Surrogate-model predictions for materials that may not exist (not calculations)

We ran ML-r2SCAN with HSE06 band edges on zinc-site tantalum in ZnAlAsS (R3m, #160) (remark: further charges may be stable) and found that its trap level Et − Ev (0/−) is 2.17 eV. We ran an ML model of a dielectric-dependent hybrid + spin-orbit coupling on a β-(AlxGa1−x)2O3 (x = 0.625)/β-Al0.75In0.5Ga0.75O3 heterostructure, pseudomorphic on β-Al0.25Ga1.75O3(010) (remark: this method failed a lab check) and found that its VBO (β-Al1.25Ga0.75O3 relative to β-Al0.75In0.5Ga0.75O3) is -0.13 eV. When MnNi5Co4 (C2/m, #12) is calculated with ML-r2SCAN meta-GGA, the bulk modulus B is 202 GPa. When aluminum gallium oxynitride glass (Al0.64Ga0.36O1.327N0.115) is calculated with ML-r2SCAN with HSE06's shift (remark: a learned potential made the glass; this method failed a lab check), the predicted Tauc band gap is 4.16 eV. We ran ML-r2SCAN+rVV10 on the (01-12) surface of La2Fe3 (P-3m1) and found that its E_vac − EF is 2.92 eV. When NaAgSnCl6 (P-31c, #163) is calculated with ML-r2SCAN meta-GGA, the predicted E_gap is 2.03 eV. When an InxAl1−xP (x = 0.5)/Hg0.125Zn0.875S0.6875Se0.3125 heterostructure, pseudomorphic on GaAs(001) is calculated with ML-HSE06 + spin-orbit coupling (remark: this method failed a lab check), the VBO (In0.5Al0.5P relative to Hg0.125Zn0.875S0.6875Se0.3125) is 0.32 eV. When the MnO2(110)/CoCr2O4(100) heterointerface is calculated with ML-r2SCAN+rVV10 with HSE06 band edges, the VBO (MnO2 relative to CoCr2O4) is -0.03 eV. We ran ML-r2SCAN+rVV10 on amorphous Al69Hf31 oxynitride with 16% N (remark: a learned potential made the glass) and found that its formation energy per atom is -3.04 eV/atom. When KAl2(SO4)2F·4H2O (Pba2, #32) is calculated with ML-HSE06 hybrid DFT, the clamped-ion dielectric permittivity ε(∞) is 2.28. We ran ML-r2SCAN+rVV10 on a neutral tellurium monovacancy in LiMg4AsTe3 (R3m, #160) (μ_Te at the Te-rich limit) and found that its defect formation energy is 3.97 eV. When Im-3m Ta(110) on F-43m BeS(110) is calculated with ML-r2SCAN+rVV10 with HSE06 band edges (remark: this method failed a lab check), the n-type barrier height is 1.16 eV. We ran ML-r2SCAN meta-GGA on SiTiOx glass (Si:Ti = 65:35) (remark: a learned potential made the glass) and found that its formation energy per atom is -2.94 eV/atom. When GaWN3 (Cc) is calculated with ML-r2SCANh, the clamped-ion dielectric permittivity ε(∞) is 5.37. When the (10-10) surface of Cr2AlC (P63/mmc) is calculated with ML-r2SCAN meta-GGA, the E_ads(C) from r2SCAN is 2.10 eV. When a phosphorus monovacancy in CaZn2P2 (P-3m1, #164) is calculated with ML-HSE06 hybrid DFT (remark: further charges may be stable), the trap level Et − Ev (0/−) is 1.15 eV. When a Cu3Au(111) contact to single-layer PtS2 is calculated with ML-r2SCAN+rVV10 with HSE06 band edges (remark: this method failed a lab check), the n-type barrier height is 0.96 eV. When ZrTeO (P4/nmm, #129) is calculated with ML-GGA-PBEsol, the bulk modulus B is 50.4 GPa. We ran ML-r2SCAN+rVV10 on ordered MnSe1.8S0.2 (P-3m1, #164) and found that its predicted E_gap is 0.00 eV. When LaHfSbO6 (P4mm, #99) is calculated with ML-r2SCAN meta-GGA, the εs is 16.5. We ran an ML model of the study of a defect (r2SCAN, against HSE06's band edges, with one trapped carrier's self-interaction removed) on Al on Mg's site in Mg2GeO4 (Fd-3m) (remark: further charges may be stable) and found that its E_f(defect) at EF = (EV + EC)/2 for the most favorable chemical potentials is -0.51 eV. We ran ML-r2SCAN+rVV10 on CaCuMgS3 (Cmcm) and found that its plasma frequency is 1.96 eV. When the (11-21) surface of Pt4CuB2 (P-31m) is calculated with ML-r2SCAN meta-GGA, the surface energy γ is 1.50 J/m^2. We ran ML-r2SCAN meta-GGA on GdAu2Si2 (I4/mmm, #139) and found that its shear modulus G is 51 GPa. When the (001) facet of LiErMo2O8 (P2/c, #13) is calculated with ML-r2SCAN meta-GGA, the surface energy γ is 0.46 J/m^2. We ran ML-r2SCAN meta-GGA on LiW2Zn4 (I4/mmm, #139) and found that its shear modulus G is 79 GPa. We ran ML-r2SCAN with HSE06 band edges on N on Se's site in Cu2CdSiSe4 (Pmn21) (remark: further charges may be stable) and found that its trap level Et − Ev (0/−) is 0.35 eV. When C34H30N2NiO12 (P-1, #2) is calculated with ML-r2SCAN meta-GGA, the clamped-ion permittivity ε∞ computed with the r2SCAN functional is 3.08. When Nb–Ge–Se glass (28 at.% Nb, 30 at.% Ge and 42 at.% Se) is calculated with ML-r2SCAN meta-GGA (remark: a learned potential made the glass), the zero-frequency dielectric constant is 18.1. When ZrZn on a Ge(110) substrate is calculated with ML-r2SCAN with HSE06 band edges (remark: this method failed a lab check), the n-type barrier height is 0.50 eV. When amorphous Sb34Te42Se24 is calculated with ML-r2SCAN+rVV10 (remark: a learned potential made the glass), the formation energy per atom is -0.06 eV/atom. When SrIn3Hg3Pb3O7 (R-3m, #166) is calculated with ML-r2SCAN meta-GGA, the intrinsic resistivity at 300 K is 48 micro-ohm cm.